Estimated by a model fitted to DFT

ML-estimated HSE06 gives a nearest-neighbor pair of indium in place of one hafnium atom and arsenic substituting for oxygen in monoclinic HfO2 (remark: shallow levels aren't counted) a transition level above valence band (+6/+4) of 1.02 eV.